Machine-learning estimates for real and hypothetical materials (not first-principles results):

Calculations on Y2HfO5 in Pnma with ML-r2SCAN meta-GGA (remark: without LO-TO splitting) yield a top zone-centre optical mode of 745 cm-1.

Calculations on a Zr-on-Nb substitution in copper niobium oxide Cu3NbO4 in No. 121 with an ML model of the study of a defect (r²SCAN, against HSE06's band edges, with one trapped carrier's self-interaction removed) (remark: further charges may be stable) yield a defect formation energy for a midgap Fermi level, minimized over the allowed atomic chemical potentials of 0.49 eV.

Calculations on Cs2HfBr6 in Fm-3m with ML-r²SCAN+rVV10 yield an enthalpy of formation of -1.92 eV per atom.

Calculations on the nickel zinc oxide NiZn2O3 in No. 44 with ML-r2SCAN meta-GGA yield a static ε_r of 9.5.